README: all listed values are machine-learned estimates of what the stated method would give and should not be cited as calculations or measurements. Some random noise has been added.

The ML-DFT-HSE06 data give the binding energy of the complex (> 0 is attractive) for neutral pair from neutral constituents for Li on B's site next to Sb on N's site in BN (F-43m) as about 5.0 eV.
As for one sulfur atom adsorbed on the sheet adjacent to the chromium adatom in MoS2 monolayer, the pair binding energy (neutral charge states, negative if unbound) with ML-DFT-HSE06 comes out at about 3.4 eV.
Based on ML-DFT-HSE06, the binding energy (positive if they attract) (between neutral defects) for interstitial Mo next to interstitial S in rutile SnO2 (P42/mnm) is estimated at 2.4 eV.
Going by ML-DFT-HSE06, the E_bind for neutral defects (isolated defects minus complex) for P on O's site next to Sc on Al's site in theta-Al2O3 (C2/m) should be -0.32 eV.
The ML-DFT-HSE06 E_bind (> 0 is attractive) for neutral pair from neutral constituents for a nitrogen-on-oxygen substitution adjacent to an antimony-on-oxygen substitution in rutile SnO2 (P42/mnm, #136) is 1.6 eV.
Applied to WS2 monolayer containing substitutional hydrogen on the S site and a single S vacancy as nearest neighbours (remark: all defects neutral), ML-DFT-HSE06 gives the binding energy as 0.7 eV.
We consider the Ru_N-Cd_Si complex in sinoite (disilicon dinitride oxide), for which the ML-DFT-HSE06 binding energy (neutral pair from neutral constituents, isolated defects minus complex) is about 2.90 eV.
Within ML-DFT-HSE06, the E_b (energy released on pairing) for neutral pair from neutral constituents for a nearest-neighbor Se_{N}–Na_{i} pair in BN (boron nitride) (F-43m) comes to -0.2 eV.
Our ML-DFT-HSE06 estimate of the Eb (energy released on pairing) for neutral defects for a pair made of substitutional sulfur on the oxygen site and substitutional sulfur on the oxygen site (SO–SO) in bixbyite indium oxide is about -0.6 eV.
With the ML-DFT-HSE06 functional, the binding energy of the complex for neutral defects (> 0 is attractive) for a defect pair of an interstitial Pt atom and an interstitial B atom (Pt_{i}–B_{i}) in 2H-molybdenum disulphide works out to 1.5 eV.
As for the complex formed by a Ga-for-In substitution and a Pd interstitial defect (Ga$_\text{In}$–Pd$_\text{i}$) in cubic In$_2$O$_3$, the E$_b$ for neutral pair from neutral constituents (> 0 is attractive) with ML-DFT-HSE06 comes out at about 1.0 eV.
For the complex binding energy (neutral defects, positive if bound) of a Pd–H defect pair (Pd$_{i}$–H$_{i}$) in ceria (CeO$_2$) (Fm-3m), ML-DFT-HSE06 yields 1.2 eV.
Density functional theory with ML-DFT-HSE06 puts the binding energy (positive if they attract) (between neutral defects) for In on Sn's site next to Sb on O's site in alpha-SnO (P4/nmm) at 0.56 eV.
Within the ML-DFT-HSE06 approximation, the pairing energy (positive if bound) for neutral defects for iron substituting for tungsten paired with chlorine substituting for selenium in 2H-tungsten(IV) selenide takes the value 1.8 eV.
We report the ML-DFT-HSE06 pairing energy (positive = bound) for neutral defects for the Mo-Hf pair (Moᵢ–Hfᵢ) in A-lanthanum oxide as -0.3 eV.
With ML-DFT-HSE06, the binding energy (positive if they attract) (between neutral defects) for the (Ag$_{i}$ + Sb$_{O}$) complex in alpha-quartz SiO$_2$ is 3.9 eV.
ML-DFT-HSE06 puts the pair binding energy (energy released on pairing) for neutral pair from neutral constituents for Sb on Zn's site next to Se on Te's site in ZnTe (F-43m) at 0.7 eV.
